Neural-network predictions for materials that may not exist:

When Nd4Ge3O8 [I4/mmm, tetragonal] is calculated with ML-r²SCAN+U (remark: without LO-TO splitting), the highest-frequency Γ mode without LO–TO splitting is 637 cm-1.
When a neutral N vacancy in CaZr4N6 [C2/m, monoclinic] (N-rich) is calculated with ML-r²SCAN, the defect formation energy is 2.92 eV.
When the In0.25Ga0.75As0.125P0.875/InP0.9375As0.0625 heterojunction, coherently strained to (001)-oriented GaP is calculated with ML-HSE06+SOC (remark: this method failed a lab check), the conduction band offset Ec(second layer) − Ec(first layer) is -0.49 eV.
We ran ML-r²SCAN on Nb15O37 [C2/m, monoclinic] and found that its intraband plasma frequency is 0.99 eV.
We ran ML-r²SCAN on Sr6H5BrCl6 [C2] and found that its G is 20.0 GPa.
We ran ML-r²SCAN+rVV10 on non-crystalline Ge0.27Sb0.06Te0.27Se0.4 (remark: a learned potential made the glass) and found that its modulus of elasticity is 18.6 GPa.
When P6_3/mmc Sr (0001)/F-43m ZnS (110) is calculated with ML-r²SCAN+rVV10 (remark: this method failed a lab check), the W_sep is 1.49 J/m2.
When BaGe(PO4)2 [P-3] is calculated with ML-r²SCAN+rVV10, the conduction-band effective mass is 0.74 m_e.
We ran ML-r²SCAN+U on ZnHgW2O6 [C2/m, monoclinic] (remark: without LO-TO splitting) and found that its highest-frequency Γ mode without LO–TO splitting is 897 cm-1.
We ran ML-r²SCAN+rVV10 with HSE06 band edges on F incorporated on the S sublattice in BaMn3S4 [Pbcm, orthorhombic] (remark: further charges may be stable) and found that its trap level Et − Ev (0/+1) is 2.19 eV.
When CsNaCaSiS4 [Cc, monoclinic] is calculated with ML-r²SCAN, the κL (avg., isotopically pure, 300 K, r2SCAN-BTE) is 0.75 W/m·K.
When non-crystalline Hf0.55La0.28Sc0.17O1.775 is calculated with ML-r²SCAN+rVV10 (remark: a learned potential made the glass), the per-atom formation energy is -3.77 eV/atom.